In place of calculations or measurements, all entries below give a machine-learned model's estimate of what the named method would yield. Some random noise has been added.

The value we adopt for the estimated HSE06 complex binding energy for neutral pair from neutral constituents (isolated defects minus complex) of tungsten incorporated on the zinc sublattice paired with bismuth incorporated on the tellurium sublattice (WZn–BiTe) in zinc telluride (F-43m, no. 216) is about 2.53 eV.
Using estimated HSE06, we find that the binding energy (positive if they attract) (between neutral defects) for Ca on Cu's site next to interstitial Hf in Cu2O (Pn-3m) is 1.33 eV.
The value we adopt for the estimated HSE06 binding energy (positive if they attract) (between neutral defects) of a defect pair of an interstitial fluorine atom and a substitutional sulfur impurity at the arsenic site in cubic boron arsenide is 1.8 eV.
What does estimated HSE06 give for the binding energy (positive if they attract) (between neutral defects) of P on Si's site next to Se on C's site in 4H-SiC (P63mc)? 1.33 eV.
For a vacancy of Se next to Nb on Zn's site in zinc-blende ZnSe (F-43m), the estimated HSE06 pair binding energy (neutral defects, energy cost of separating the pair) is 1.62 eV.
The estimated HSE06 value of the binding energy (energy cost of separating the pair) for neutral pair from neutral constituents for germanium-site strontium next to oxygen-site bromine in tetragonal GeO2 is 4.0 eV.
Question: For the Bi–Ge complex (BiC–GeSi) in 4H-silicon carbide, what is the binding energy (positive if they attract) (between neutral defects) in estimated HSE06? Answer: about 0.7 eV.
